Q: What does ML-r2SCAN+rVV10 with HSE06 band edges give for MoTe2 monolayer in contact with RuAl(110) (remark: this method failed a lab check)?
A: The Schottky barrier to the conduction band is 0.68 eV.

Task: estimate the ML-r2SCAN+rVV10 with HSE06 band edges result for monolayer PbI2 on In(101) (remark: this method failed a lab check).
Answer: Schottky barrier to the conduction band -0.26 eV

Task: estimate the ML-r2SCAN+rVV10 with HSE06 band edges result for α-In2Se3 monolayer (tetrahedral In down) in contact with RuO2(110) (remark: this method failed a lab check).
Answer: Schottky barrier to the conduction band 0.96 eV

Task: estimate the ML-r2SCAN+rVV10 with HSE06 band edges result for monolayer phosphorene on RhTe2 (remark: this method failed a lab check).
Answer: Schottky barrier to the conduction band 1.08 eV

Q: What does ML-r2SCAN+rVV10 with HSE06 band edges give for HfSe2 monolayer in contact with IrTe2 (remark: this method failed a lab check)?
A: The Schottky barrier to the conduction band is 0.30 eV.

Q: What does ML-r2SCAN+rVV10 with HSE06 band edges give for SnS2 monolayer in contact with Fe(110) (remark: this method failed a lab check)?
A: The Schottky barrier to the conduction band is 0.78 eV.

Q: What does ML-r2SCAN+rVV10 with HSE06 band edges give for WSi2N4 monolayer in contact with Td-WTe2 (remark: this method failed a lab check)?
A: The Schottky barrier to the conduction band is 1.58 eV.

Task: estimate the ML-r2SCAN+rVV10 with HSE06 band edges result for h-BN monolayer in contact with IrO2(110) (remark: this method failed a lab check).
Answer: Schottky barrier to the conduction band 3.95 eV

Q: What does ML-r2SCAN+rVV10 with HSE06 band edges give for MoS2 monolayer in contact with NiTe2 (remark: this method failed a lab check)?
A: The Schottky barrier to the conduction band is 0.54 eV.

Task: estimate the ML-r2SCAN+rVV10 with HSE06 band edges result for monolayer WSe2 on Sc(10-10) (remark: this method failed a lab check).
Answer: Schottky barrier to the conduction band 0.85 eV

Task: estimate the ML-r2SCAN+rVV10 with HSE06 band edges result for BiOI monolayer in contact with TaN(110) (remark: this method failed a lab check).
Answer: Schottky barrier to the conduction band -0.67 eV

Task: estimate the ML-r2SCAN+rVV10 with HSE06 band edges result for monolayer InSe on Ir(111) (remark: this method failed a lab check).
Answer: Schottky barrier to the conduction band 0.55 eV

Task: estimate the ML-r2SCAN+rVV10 with HSE06 band edges result for GaSe monolayer in contact with Ni(111) (remark: this method failed a lab check).
Answer: Schottky barrier to the conduction band 0.86 eV

Task: estimate the ML-r2SCAN+rVV10 with HSE06 band edges result for monolayer phosphorene on Cu(100) (remark: this method failed a lab check).
Answer: Schottky barrier to the conduction band 0.42 eV

Q: What does ML-r2SCAN+rVV10 with HSE06 band edges give for MoSSe monolayer (Se side down) in contact with Y(10-10) (remark: this method failed a lab check)?
A: The Schottky barrier to the conduction band is 0.72 eV.

Q: What does ML-r2SCAN+rVV10 with HSE06 band edges give for monolayer BiOI on VSe2 (remark: this method failed a lab check)?
A: The Schottky barrier to the conduction band is 0.38 eV.

Task: estimate the ML-r2SCAN+rVV10 with HSE06 band edges result for TiS3 monolayer in contact with In(001) (remark: this method failed a lab check).
Answer: Schottky barrier to the conduction band 0.19 eV

Task: estimate the ML-r2SCAN+rVV10 with HSE06 band edges result for ZrSe2 monolayer in contact with Y(0001) (remark: this method failed a lab check).
Answer: Schottky barrier to the conduction band 0.27 eV

Task: estimate the ML-r2SCAN+rVV10 with HSE06 band edges result for monolayer GaTe on Nb(110) (remark: this method failed a lab check).
Answer: Schottky barrier to the conduction band 0.62 eV

Q: What does ML-r2SCAN+rVV10 with HSE06 band edges give for PtS2 monolayer in contact with Ir(100) (remark: this method failed a lab check)?
A: The Schottky barrier to the conduction band is 1.27 eV.

Task: estimate the ML-r2SCAN+rVV10 with HSE06 band edges result for α-In2Se3 monolayer (tetrahedral In down) in contact with Ir(111) (remark: this method failed a lab check).
Answer: Schottky barrier to the conduction band 0.58 eV

Task: estimate the ML-r2SCAN+rVV10 with HSE06 band edges result for α-In2Se3 monolayer (octahedral In down) in contact with Sn(100) (remark: this method failed a lab check).
Answer: Schottky barrier to the conduction band -0.46 eV

Task: estimate the ML-r2SCAN+rVV10 with HSE06 band edges result for PdSe2 monolayer in contact with Ru(0001) (remark: this method failed a lab check).
Answer: Schottky barrier to the conduction band 1.07 eV

Task: estimate the ML-r2SCAN+rVV10 with HSE06 band edges result for SnS monolayer in contact with CoSi2(111) (remark: this method failed a lab check).
Answer: Schottky barrier to the conduction band 1.32 eV

Q: What does ML-r2SCAN+rVV10 with HSE06 band edges give for PtTe2 monolayer in contact with HfTe2 (remark: this method failed a lab check)?
A: The Schottky barrier to the conduction band is 0.85 eV.

Task: estimate the ML-r2SCAN+rVV10 with HSE06 band edges result for α-In2Se3 monolayer (octahedral In down) in contact with ZrC(100) (remark: this method failed a lab check).
Answer: Schottky barrier to the conduction band -0.51 eV

Task: estimate the ML-r2SCAN+rVV10 with HSE06 band edges result for monolayer MoSSe (Se side down) on MoSi2(110) (remark: this method failed a lab check).
Answer: Schottky barrier to the conduction band 0.65 eV

Q: What does ML-r2SCAN+rVV10 with HSE06 band edges give for WSSe monolayer (S side down) in contact with Os(0001) (remark: this method failed a lab check)?
A: The Schottky barrier to the conduction band is 0.65 eV.

Q: What does ML-r2SCAN+rVV10 with HSE06 band edges give for monolayer SnS on ZrC(100) (remark: this method failed a lab check)?
A: The Schottky barrier to the conduction band is 1.19 eV.

Q: What does ML-r2SCAN+rVV10 with HSE06 band edges give for ZrS3 monolayer in contact with TiSe2 (remark: this method failed a lab check)?
A: The Schottky barrier to the conduction band is 0.77 eV.

Task: estimate the ML-r2SCAN+rVV10 with HSE06 band edges result for monolayer SnO on Sn(100) (remark: this method failed a lab check).
Answer: Schottky barrier to the conduction band 1.79 eV

Q: What does ML-r2SCAN+rVV10 with HSE06 band edges give for monolayer SnO on Fe(110) (remark: this method failed a lab check)?
A: The Schottky barrier to the conduction band is 1.66 eV.